{"compound": "Rh2O3(100) on Si(111), lattice match 3", "method": "ML-r²SCAN+rVV10 with HSE06 band edges", "valence band offset ΔEv (positive if lower in the substrate) [eV]": -0.96}
{"compound": "MoSe2(0001) on UO2F2(0001)", "method": "ML-r²SCAN+rVV10 with HSE06 band edges", "valence band offset ΔEv (positive if lower in the substrate) [eV]": 3.30}
{"compound": "SiO2(001) (P4_32_12) on Ba2HfS4(001)", "method": "ML-r²SCAN+rVV10 with HSE06 band edges", "valence band offset ΔEv (positive if lower in the substrate) [eV]": -2.43}
{"compound": "SrGeTeO6(11-20) on SnS(100)", "method": "ML-r²SCAN+rVV10 with HSE06 band edges", "valence band offset ΔEv (positive if lower in the substrate) [eV]": -3.56}
{"compound": "B4C(010) on ZnGa2O4(110)", "method": "ML-r²SCAN+rVV10 with HSE06 band edges", "valence band offset ΔEv (positive if lower in the substrate) [eV]": 2.33}
{"compound": "CaNb2O6(100) on ferroelectric orthorhombic HfO2(210)", "method": "ML-r²SCAN+rVV10 with HSE06 band edges", "valence band offset ΔEv (positive if lower in the substrate) [eV]": -0.24}
{"compound": "Fm-3m NaBr(100) on I41/amd TiO2(112)", "method": "ML-r²SCAN+rVV10 with HSE06 band edges", "valence band offset ΔEv (positive if lower in the substrate) [eV]": 1.22}
{"compound": "BaSnO3(100) on InGaP2(001) [zincblende (100)], lattice match 2", "method": "ML-r²SCAN+rVV10 with HSE06 band edges", "valence band offset ΔEv (positive if lower in the substrate) [eV]": -1.81}